Rough figures, taken from calculations and perturbed at random

Q: What does approximate DFT (r2SCAN) give for O-vacancy-assisted migration of O-site N in tetragonal strontium titanium oxide (I4/mcm) (singly positive) (remark: The test that the top is a first-order saddle didn't settle)?
A: The Em (3D) is 1.83 eV.

Task: estimate the approximate DFT (r2SCAN) result for vanadium migration by the interstitial mechanism in InGaAs2 (P-4m2) (ordered zinc-blende, charge +2, unpaired electrons: 3).
Answer: migration barrier in the (0 0 1) plane 0.64 eV

Q: What does approximate DFT (r2SCAN) give for interstitial P diffusion in wurtzite beryllium monoxide (P6₃mc) (singly negative)?
A: The Em (3D) is 1.26 eV.

Q: What does approximate DFT (r2SCAN) give for interstitial Cr diffusion in rutile tin(IV) oxide (P4₂/mnm) (triply positive, unpaired electrons: 3) (remark: By the program's test, r2SCAN's top is a crossing of two electronic states, and not a smooth saddle)?
A: The energy barrier for migration along [0 0 1] is 1.92 eV.